In place of calculations or measurements, all entries below give a machine-learned model's estimate of what the named method would yield. Some random noise has been added.

ML-estimated HSE06 hybrid DFT puts the binding energy (positive if they attract) (between neutral defects) for interstitial Ru neighboring interstitial B in Ge at 2.3 eV.
Note that the ML-estimated r2SCAN+rVV10 relaxed work of adhesion for copper (111) on α-cristobalite-structured silica (101) with F at 8.6 atoms per nm² where the two meet (remark: this method failed a lab check: a work of adhesion's change between two substrates) is 0.58 J/m^2.
In this work, the E_b (> 0 is attractive) for neutral pair from neutral constituents for the O self-interstitial adjacent to substitutional N on the O site in baddeleyite (ZrO2) at the ML-estimated HSE06 hybrid DFT level is about 1.5 eV.
Within ML-estimated HSE06 hybrid DFT, the binding energy (positive if they attract) (between neutral defects) for the Zr-O pair (Zr_Ge–O_i) in zinc-blende Si0.5Ge0.5 (ordered alloy phase) comes to 2.0 eV.
According to ML-estimated r2SCAN+rVV10, the relaxed separation work (lower of the values for leaving the impurity on the film or on the substrate) for tantalum (110) deposited over 9.2 atoms of O per square nanometre on yttrium orthoaluminate (100) (remark: this method failed a lab check: a work of adhesion's change between two substrates) equals about 1.58 J/m^2.
For nickel (001) on SrO-terminated strontium titanate (001) with S impurities at 6.6e14 cm⁻² trapped beneath the film (remark: this method failed a lab check: a work of adhesion's change between two substrates), the relaxed work of adhesion at the ML-estimated r2SCAN+rVV10 level of theory is 0.48 J/m^2.
The ML-estimated HSE06 hybrid DFT value of the binding energy (energy released when two neutral defects form a neutral pair) for single-layer molybdenum ditelluride containing an empty Mo lattice site and an extra Zr atom on the monolayer as nearest neighbours is about 4.30 eV.
Method: ML-estimated r2SCAN+rVV10; property: relaxed film-substrate work of separation; structure: an overlayer of palladium (001) on cadmium fluoride (111) with B at a coverage of 0.40 ML at the buried interface (remark: this method failed a lab check: a work of adhesion's change between two substrates); value: 1.05 J/m^2.
Going by ML-estimated HSE06 hybrid DFT, the binding energy of the complex (neutral defects, energy released on pairing) for a W interstitial neighboring a B interstitial in zinc-blende GaP (F-43m, No. 216) should be 2.0 eV.
The relaxed work of separation obtained with ML-estimated r2SCAN meta-GGA for the tungsten (110)/zirconium carbide (110) stack with Cr at 4.8 atoms per nm² between the layers (remark: not checked against measurements) is 4.1 J/m^2.
